Machine-learning estimates, not calculations

silicon, extra, interstitial O atom beside a Ni_Si substitution by ML-HSE06 => defect-pair binding energy for Ni_Si(0) + O_i(0) → Ni_Si–O_i(0) 0.7 eV
zinc-blende InP [F-43m], nearest-neighbor pair of a hydrogen atom at an interstitial site and silver in place of one indium atom by ML-predicted HSE06 => pair binding energy at total charge 0 0.99 eV